Surrogate-model predictions

Task: estimate the surrogate HSE06 result for the S_O substitutional defect in the first coordination shell of one F atom in place of a host O atom in bixbyite Sc2O3.
Answer: binding energy of the neutral pair 0.31 eV

Q: What does surrogate hybrid DFT (HSE06) give for Sc on C's site next to vanadium (V, which isn't a vacancy) on C's site in C [Fd-3m]?
A: The binding energy of the complex (energy cost of separating the pair) for (Sc_C-vanadium_C)^-1 formed from Sc_C^-1 + vanadium_C^0 is 0.74 eV.